Estimated by a model fitted to DFT

crystal  symmetry  case  method  remark  result
4H-silicon carbide  #186  silver replacing silicon adjacent to tin replacing carbon  estimated HSE06  -  binding energy (positive if they attract) (between neutral defects) 1.73 eV
bixbyite indium(III) oxide  -  rhenium replacing indium adjacent to the indium vacancy  ML-HSE06  shallow levels aren't counted  transition level above valence band (+4/+3) 0.83 eV
HfZrO4  Pc  Al on Hf's site next to Te on O's site, an ordered alloy  estimated HSE06  -  binding energy (positive if they attract) (Fermi level at the host's own trapped hole's level) 3.32 eV
diamond cubic silicon  -  indium on a lattice site adjacent to an interstitial manganese atom  ML-estimated HSE06  shallow levels aren't counted  transition level above valence band (+1/0) 0.84 eV
monoclinic InGaZnO4 (IGZO)  #10  aluminum replacing indium adjacent to silicon replacing indium, ordered arrangement of the alloy atoms  surrogate HSE06  shallow levels aren't counted  transition level above valence band (+2/+1) 0.07 eV
monoclinic HfO2  P21/c  interstitial Cu next to interstitial Li  estimated HSE06  shallow levels aren't counted  transition level above valence band (+2/0) 4.52 eV
2H-tungsten disulfide  -  barium replacing tungsten adjacent to gallium replacing tungsten  ML-estimated HSE06  -  binding energy (positive if they attract) (between neutral defects) 1.44 eV
α-quartz silica  #154  fluorine replacing oxygen adjacent to tellurium replacing oxygen  estimated HSE06  shallow levels aren't counted  transition level above valence band (+3/+2) 0.12 eV
trigonal GeO2 (germania)  #152  diffusion of oxygen-site carbon via oxygen vacancies, α-quartz, net charge 0  ML-estimated r2SCAN  -  migration barrier 3.09 eV
rhombohedral Al2O3 (aluminum oxide)  #167  tungsten hopping between interstitial positions, corundum, singly positive  ML-r2SCAN  -  migration barrier 2.85 eV
anatase titanium dioxide  #141  aluminum replacing titanium adjacent to tellurium replacing oxygen  ML-predicted HSE06  shallow levels aren't counted  transition level above valence band (+5/+3) 1.62 eV
alpha-gallium nitride  -  tungsten replacing gallium adjacent to an interstitial lithium atom  ML-estimated HSE06  -  binding energy (positive if they attract) (W_Ga(0) + Li_i(+1) + e⁻ → W_Ga–Li_i(0)) 0.5 eV
2H-molybdenum disulphide  #194  indium replacing molybdenum adjacent to tungsten replacing molybdenum  ML-predicted HSE06  shallow levels aren't counted  transition level below conduction band (-1/-2) 0.98 eV
rhombohedral LaAlO3 (LAO)  #167  nitrogen hopping between interstitial positions, rhombohedral, triply positive  ML-r2SCAN  -  migration barrier 1 eV
zinc-blende InP  F-43m  Ga on P's site next to Sn on In's site  ML-predicted HSE06  shallow levels aren't counted  transition level above valence band (+2/+1) 0.14 eV
wurtzite zinc oxide  #186  silver replacing zinc adjacent to an interstitial vanadium atom  ML-HSE06  -  binding energy (positive if they attract) (Ag_Zn(-1) + vanadium_i(+3) → Ag_Zn–vanadium_i(+2)) 2.18 eV
rock-salt magnesium oxide  -  aluminum replacing magnesium adjacent to titanium replacing magnesium  ML-HSE06  -  binding energy (positive if they attract) (Al_Mg(+1) + Ti_Mg(0) → Al_Mg–Ti_Mg(+1)) 0.07 eV
diamond (carbon)  -  zinc on a lattice site adjacent to a carbon self-interstitial  ML-estimated HSE06  shallow levels aren't counted  transition level above valence band (-1/-2) 4.18 eV
cubic BN (boron nitride)  #216  cobalt hopping between interstitial positions, zinc-blende, singly positive  ML-estimated r2SCAN  -  migration barrier 1.6 eV
zinc-blende gallium phosphide  #216  molybdenum replacing gallium adjacent to the gallium vacancy  ML-HSE06  -  binding energy (positive if they attract) (Mo_Ga(+1) + v_Ga(-3) → Mo_Ga–v_Ga(-2)) 1.29 eV
trigonal La2O3 (lanthana)  #164  diffusion of oxygen-site iodine via oxygen vacancies, hexagonal, triply positive  surrogate r2SCAN  -  migration barrier 1.92 eV
monoclinic zirconium dioxide  #14  copper replacing zirconium adjacent to germanium replacing zirconium  ML-predicted HSE06  -  binding energy (positive if they attract) (Cu_Zr(+1) + Ge_Zr(+1) → Cu_Zr–Ge_Zr(+2)) 0.44 eV
cassiterite (tin dioxide)  -  calcium replacing tin adjacent to zinc replacing tin  ML-HSE06  shallow levels aren't counted  transition level below conduction band (-2/-3) 0.77 eV
wurtzite aluminum nitride  #186  silicon replacing nitrogen adjacent to tin replacing aluminum  surrogate HSE06  -  binding energy (positive if they attract) (Si_N(0) + Sn_Al(+1) → Si_N–Sn_Al(+1)) 0.76 eV
cubic ZnTe (zinc telluride)  #216  diffusion of zinc-site germanium via zinc vacancies, zinc-blende, net charge 0  ML-predicted r2SCAN  -  migration barrier 1.66 eV
NiSi2  Fm-3m  Fe migration by the vacancy mechanism, fluorite-type, on Si's site, paired with a vacancy of Si  ML-r2SCAN  -  migration barrier 1.81 eV
β-Ga2O3  C2/m  Be on Ga's site next to interstitial Na  ML-estimated HSE06  -  binding energy (positive if they attract) (Fermi level at the conduction band's bottom) 1.05 eV
tetragonal ZrSiO4 (zirconium silicate)  #141  diffusion of oxygen-site carbon via oxygen vacancies, zircon-type, doubly positive  ML-HSE06  -  migration barrier 2.37 eV
cubic Sc2O3 (scandia)  #206  germanium hopping between interstitial positions, bixbyite, net charge +4  surrogate HSE06  -  migration barrier 2.11 eV
zinc-blende Si0.5Ge0.5  -  boron replacing germanium adjacent to an interstitial nitrogen atom, ordered arrangement of the alloy atoms  ML-estimated HSE06  -  binding energy (positive if they attract) (B_Ge(-1) + N_i(-1) → B_Ge–N_i(-2)) 0.08 eV
hexagonal Si3N4 (silicon nitride)  #176  chromium hopping between interstitial positions, β-phase, triply positive  ML-predicted r2SCAN  -  migration barrier 0.52 eV
alpha-tin monoxide  -  rhenium replacing tin adjacent to tellurium replacing oxygen  ML-HSE06  -  binding energy (positive if they attract) (between neutral defects) 0.31 eV